Within ML-r²SCAN, LaSrZn10 in Pmmm is found to have an unscreened free-electron (Drude) plasma energy of 4.77 eV.
CaGa2GeNa in Imm2 was studied in ML-r²SCAN, where its unscreened free-electron (Drude) plasma energy equals 3.83 eV.